WSSe (P-6m2) / ML-r²SCAN+rVV10 / κ_min: 0.620 W/m·K
Fe3SeAl4 (Pmmm) / ML-r2SCAN meta-GGA (remark: probably metallic, and in good metals electrons carry most of the heat) / κ_min: 1.14 W/m·K
Y2NiIrB2N2 (P-4m2) / ML-r2SCAN meta-GGA (remark: probably metallic, and in good metals electrons carry most of the heat) / κ_min: 1.49 W/m·K
Sc8CO4Hf3 (R-3m) / ML-r2SCAN meta-GGA (remark: probably metallic, and in good metals electrons carry most of the heat) / κ_min: 1.18 W/m·K
C6H10CuN8O6 (P-1) / ML-r²SCAN+rVV10 / κ_min: 1.11 W/m·K
Sc2Ni12P7 (P-6) / ML-r2SCAN meta-GGA (remark: probably metallic, and in good metals electrons carry most of the heat) / κ_min: 1.42 W/m·K
LaSc2VO6 (P1) / ML-r²SCAN+U / κ_min: 1.48 W/m·K
U6TiVB17 (Amm2) / ML-r2SCAN meta-GGA (remark: probably metallic, and in good metals electrons carry most of the heat) / κ_min: 1.73 W/m·K